At the ML-r2SCAN+rVV10 with HSE06 band edges level, monolayer WSi2N4 on TiC(100) (remark: this method failed a lab check) shows a Schottky barrier to the conduction band of 1.39 eV.
At the ML-r2SCAN+rVV10 with HSE06 band edges level, the single-layer MoSi$_2$N$_4$/silver(100) interface (remark: this method failed a lab check) shows a Schottky barrier to the conduction band of 0.09 eV.
According to ML-r2SCAN+rVV10 with HSE06 band edges, the single-layer antimonene/iridium(100) interface (remark: this method failed a lab check) has a Schottky barrier to the conduction band of 1.00 eV.
According to ML-r2SCAN+rVV10 with HSE06 band edges, the single-layer bismuth oxyiodide/hafnium ditelluride interface (remark: this method failed a lab check) has a Schottky barrier to the conduction band of 0.05 eV.
According to ML-r2SCAN+rVV10 with HSE06 band edges, the single-layer WSSe (S side down)/silver(100) interface (remark: this method failed a lab check) has a Schottky barrier to the conduction band of 0.39 eV.
At the ML-r2SCAN+rVV10 with HSE06 band edges level, the single-layer zirconium nitride chloride/copper(100) interface (remark: this method failed a lab check) shows a Schottky barrier to the conduction band of 0.12 eV.
At the ML-r2SCAN+rVV10 with HSE06 band edges level, the single-layer molybdenum ditelluride/niobium carbide (100) interface (remark: this method failed a lab check) shows a Schottky barrier to the conduction band of 0.25 eV.
According to ML-r2SCAN+rVV10 with HSE06 band edges, the single-layer bismuth selenide/zirconium nitride (100) interface (remark: this method failed a lab check) has a Schottky barrier to the conduction band of -0.89 eV.